Estimates, from a fitted model

ML-estimated thermal conductivity [W/(m K)]
Gd3Er5O12 is 4.27
SrTl2Se2 is 1.02
Tm5Te7 is 1.41
KAg5Se3 is 0.250
TlBrO4 is 1.38
Sc2Hf2O7 is 2.21
Ga1.8Cu0.21S2.79 is 2.93
LiFe7P2O16 is 4.43
Cu3SiSe4 is 3.67
TlAsO2 is 1.60
ZrCoP is 9.6
HfCoRh is 11.8
Sr9Zn4Ag2O14 is 1.49
Ag3VS4 is 0.82
Co0.4Ir0.6As2.92 is 12.0
EuCuNi is 24.9
Ge0.2Pb0.8S is 0.62
Ta0.704Cu0.176Ag0.1InTe2 (I-42d, tetragonal) is 0.70
RbNbCl4 is 1.01
Sr3Hg2Se5 is 0.61
Ca0.2Sr0.8F2 is 3.58
MnZn2Te3 is 2.97
CePt2S2 is 2.02
ordered Ho2Se1.5S1.5 is 2.32
BaAg2Se2 is 0.64
CaMnS3 (Pnma, orthorhombic) is 1.66
BaTiBe2Te2Se3 is 1.00
V4InSe8 is 1.86
BeFe2Se4 is 3.58
LaCo5P2.55Ge0.45 is 3.42
InPtO3 (R-3, rhombohedral) is 10.0
S7Sm2Ti2 is 0.84